Surrogate-model predictions

1. Fm-3m Pt(110) on Fd-3m Si(111): ML-predicted r²SCAN+rVV10 (remark: this method failed a lab check: work of separation) work of separation W_sep 4.21 J m-2
2. LaMg₂(111) (Fd3̄m)/W(111) (Pm3̄n): ML-predicted r²SCAN+rVV10 work of separation W_sep 3.46 J m-2
3. Fm-3m TiC(100) on R-3m NaInS2(10-11): ML-predicted r²SCAN+rVV10 (remark: this method failed a lab check: work of separation) work of separation W_sep 0.39 J m-2
4. Ta₂Ni(101) (I4/mcm)/W(100) (Im3̄m): ML-predicted r²SCAN+rVV10 work of separation W_sep 6.13 J m-2
5. Fm-3m Al(100) on Fm-3m KI(110): ML-predicted r²SCAN+rVV10 (remark: this method failed a lab check: work of separation) work of separation W_sep 0.27 J m-2
6. TiSi₂(021) (Cmcm)/LaAlO₃(101̄4) (R3̄c): ML-predicted r²SCAN+rVV10 (remark: this method failed a lab check: work of separation) work of separation W_sep 1.38 J m-2
7. CuAu₃(100) (Pm3̄m)/Hf₂Si(211) (I4/mcm): ML-predicted r²SCAN+rVV10 work of separation W_sep 3.59 J m-2
8. Fe(110)/Li₃PO₄(010) interface: ML-predicted r²SCAN+rVV10 (remark: this method failed a lab check: a work of adhesion's change between two substrates) work of separation W_sep 0.81 J m-2